Neural-network predictions for known or invented materials (not calculations).

hexagonal Al6OF11 (P6322) was studied in ML-r²SCAN+U shifted to the HSE06 gap, where its optical anisotropy Δn in the long-wavelength limit equals 0.036.
Within ML-r²SCAN+rVV10 shifted to the HSE06 gap, C6H7Cl3O (C2/c) is found to have an optical anisotropy Δn in the long-wavelength limit of 0.146.
K3Rb5F8 (R-3m) was studied in ML-r²SCAN+rVV10 shifted to the HSE06 gap, where its optical anisotropy Δn in the long-wavelength limit equals 0.0010.
monoclinic Li4CrSc3S8 (P21) was studied in ML-r²SCAN shifted to the HSE06 gap, where its optical anisotropy Δn in the long-wavelength limit equals 0.099.
Within ML-r²SCAN shifted to the HSE06 gap, Sb2MoO6 (Pbca) is found to have an optical anisotropy Δn in the long-wavelength limit of 0.118.
Within ML-r²SCAN+rVV10 shifted to the HSE06 gap, tetragonal AgCd2GaTe4 (I-42m) is found to have an optical anisotropy Δn in the long-wavelength limit of 0.0114.
Cs5Pr3As14O42 (P-1) was studied in ML-r²SCAN shifted to the HSE06 gap, where its optical anisotropy Δn in the long-wavelength limit equals 0.0182.
Within ML-r²SCAN shifted to the HSE06 gap, monoclinic Na2(OH)Br (P21/m) is found to have an optical anisotropy Δn in the long-wavelength limit of 0.0134.
Within ML-r²SCAN shifted to the HSE06 gap, CaBi2F8 (C2/m) is found to have an optical anisotropy Δn in the long-wavelength limit of 0.035.
Within ML-r²SCAN shifted to the HSE06 gap, Na2GeH4N3 (I-4) is found to have an optical anisotropy Δn in the long-wavelength limit of 0.031.
Within ML-r²SCAN+rVV10 shifted to the HSE06 gap, monoclinic Bi2ZnZrO6 (Pc) is found to have an optical anisotropy Δn in the long-wavelength limit of 0.067.
Within ML-r²SCAN shifted to the HSE06 gap, monoclinic CsYBe2F8 (C2/m) is found to have an optical anisotropy Δn in the long-wavelength limit of 0.0098.